Calculated results with some random noise added

compound & space group & system & method & remark & binding energy (positive if they attract) (C_O(+6) + N_O(+1) → C_O–N_O(+7)) [eV] \\
\hline
monoclinic HfO2 & P21/c & substitutional N on the O site paired with the C_O substitutional defect at nearest-neighbour distance & approximate HSE06 & C_O–N_O(+7) may not be converged; the host may rearrange around C_O(+6); C_O(+6) may not be converged; a level of C_O–N_O may be missing & 0.09 \\